Crystal, Method, Remark, Modulus of elasticity [GPa]
Fe60Si20Cu15Ta5 metallic glass, ML-r2SCAN, a learned potential made the glass; the modulus is about 15% above a fully relaxed glass's, 148